Estimates for ideal, clean interfaces

## film of CaBr2(110) on CeO2(110)
ML-r2SCAN+rVV10 results
work of interfacial separation: 0.33 J/m2

## film of Xe(110) on BaF2(110)
ML-r2SCAN+rVV10 results
work of interfacial separation: 0.16 J/m2

## rutile-type MgF2(101)–Pd(111) interface
ML-r2SCAN+rVV10 results
remark: this method failed a lab check: a work of adhesion's change between two substrates
work of separation (WoS): 0.61 J/m2

## film of Mo(100) on cubic CuI(100)
ML-r2SCAN+rVV10 results
remark: this method failed a lab check: work of separation
work of interfacial separation: 1.54 J/m2